Calculated results with some random noise added

* monoclinic HfO<sub>2</sub> (No. 14), complex of a Ta-on-Hf substitution and a Sc-on-Hf substitution: approximate HSE acceptor level (−1/0) above E<sub>v</sub> 4.85 eV